At the ML-r2SCAN with HSE06 band edges level, the Se_Mg defect in magnesium diselenite (MgSe2O5) (space group Pbcn) (defect formation energy minimized over growth conditions) (remark: further charges may be stable) shows a defect formation energy at the valence band maximum (q = +1) of 0.57 eV.

At the ML-r2SCAN with HSE06 band edges level, the N_O defect in MgCd7O8 (space group P3m1) (defect formation energy minimized over growth conditions) (remark: further charges may be stable) shows a defect formation energy at the valence band maximum (q = +1) of 2.63 eV.

According to ML-r2SCAN with HSE06 band edges, the O_i defect in Sr3SnO (space group Pm-3m) (defect formation energy minimized over growth conditions) (remark: further charges may be stable) has a defect formation energy at the valence band maximum (q = +1) of 2.23 eV.

According to ML-r2SCAN with HSE06 band edges, the F_S defect in AgMg2ScS4 (space group P2/m) (defect formation energy minimized over growth conditions) (remark: further charges may be stable) has a defect formation energy at the valence band maximum (q = +1) of 0.45 eV.

According to ML-r2SCAN with HSE06 band edges, the Sb_i defect in Sc3Cu3Sb4 (space group I-43d) (defect formation energy minimized over growth conditions) (remark: further charges may be stable) has a defect formation energy at the valence band maximum (q = +1) of 3.03 eV.

According to ML-r2SCAN with HSE06 band edges, interstitial O in SrSc2O(BO3)2 (space group R32) (in the growth that favours it most) (remark: further charges may be stable) has a defect formation energy at the valence band maximum (q = +1) of 1.32 eV.

According to ML-r2SCAN with HSE06 band edges, the Cl_O defect in trilithium tantalate (Li3TaO4) (space group I-43m) (defect formation energy minimized over growth conditions) (remark: further charges may be stable) has a defect formation energy at the valence band maximum (q = +1) of -2.10 eV.

At the ML-r2SCAN with HSE06 band edges level, Be on B's site in Tm3B5O12 (space group Pmna) (in the growth that favours it most) (remark: further charges may be stable) shows a defect formation energy at the valence band maximum (q = +1) of 1.50 eV.

At the ML-r2SCAN with HSE06 band edges level, Pd on Al's site in Ba3Al3NbSi2Se14 (space group P321) (in the growth that favours it most) (remark: further charges may be stable) shows a defect formation energy at the valence band maximum (q = +1) of 0.60 eV.

At the ML-r2SCAN with HSE06 band edges level, the Ge_La defect in lanthanum(III) oxide (La2O3) (space group Ia-3) (defect formation energy minimized over growth conditions) (remark: further charges may be stable) shows a defect formation energy at the valence band maximum (q = +1) of -0.56 eV.

According to ML-r2SCAN with HSE06 band edges, the Li_i defect in Li7PS2 (space group R-3) (defect formation energy minimized over growth conditions) (remark: further charges may be stable) has a defect formation energy at the valence band maximum (q = +1) of -1.28 eV.

According to ML-r2SCAN+rVV10 with HSE06 band edges, the F_Te defect in SbSiTe3 (space group R-3) (defect formation energy minimized over growth conditions) (remark: further charges may be stable) has a defect formation energy at the valence band maximum (q = +1) of 1.00 eV.